Estimates from a network trained on simulations for real and hypothetical materials (not first-principles results):

formula & space group & method & bare plasma frequency ω$_{pl}$ [eV] \\
\hline
ZnAg$_{3}$Pd$_{4}$ & No. 139 & ML-r²SCAN & 5.75 \\
Fe$_{4}$MnTa & No. 216 & ML-r²SCAN & 3.45 \\
ZnNb$_{6}$BeTa$_{6}$As$_{2}$ & No. 31 & ML-r²SCAN & 2.91 \\
Rh$_{3}$CoSc$_{4}$ & No. 123 & ML-r²SCAN & 3.64 \\
In$_{5}$Cr$_{2}$Hf$_{4}$ & No. 10 & ML-r²SCAN & 2.69 \\
Pt$_{5}$Y$_{3}$ & No. 189 & ML-r²SCAN & 3.22 \\
Y2Au3GaAl4 & P-4m2 & ML-r²SCAN & 5.04 \\
ZrLaAs$_{2}$ & No. 166 & ML-r²SCAN & 4.30 \\
AuMg$_{2}$Sr$_{2}$ & No. 15 & ML-r²SCAN & 3.22 \\
Ba6Al15Co9Si2Rh6 & P63/mmc & ML-r²SCAN & 1.93 \\
AlTi$_{2}$Hf$_{3}$ & No. 65 & ML-r²SCAN & 2.24 \\
Ba$_{2}$GeBi$_{5}$ & No. 107 & ML-r2SCAN+rVV10 & 4.18 \\
Sr$_{6}$Ce$_{2}$InSi$_{3}$Ir$_{4}$ & No. 164 & ML-r²SCAN & 2.00 \\
V2In4Ni3S6 & C2/c & ML-r2SCAN+rVV10 & 1.36 \\
GaAg$_{4}$Rh$_{7}$ & No. 2 & ML-r²SCAN & 3.29 \\
La$_{3}$AgCa$_{2}$Ge$_{4}$ & No. 115 & ML-r²SCAN & 1.74 \\